Values estimated by a neural network for possibly hypothetical materials (not simulated directly):

According to ML-r2SCAN meta-GGA, orthorhombic AuPtSr2 (Amm2) has a dip reflectivity R_dip of 38.1 %. At the ML-r2SCAN meta-GGA level, tetragonal PtIn4CrZn2Mn (P4/mmm) shows a dip reflectivity R_dip of 59.1 %. According to ML-r2SCAN meta-GGA, rhombohedral In2Zr2LaSr2 (R-3m) has a dip reflectivity R_dip of 47.7 %. According to ML-r2SCAN meta-GGA, orthorhombic BiAg2Se3 (Cmc21) has a dip reflectivity R_dip of 20.9 %. At the ML-r2SCAN meta-GGA level, hexagonal SnScNb (P-62m) shows a dip reflectivity R_dip of 43.2 %. According to ML-r2SCAN meta-GGA, tetragonal Ga3Pt4YCa2 (P-4m2) has a dip reflectivity R_dip of 38.9 %. At the ML-r2SCAN meta-GGA level, orthorhombic Pt3Pd3Ni15Sc2 (Pmn21) shows a dip reflectivity R_dip of 57.5 %. At the ML-r2SCAN meta-GGA level, tetragonal LaKSi (P4/nmm) shows a dip reflectivity R_dip of 36.3 %.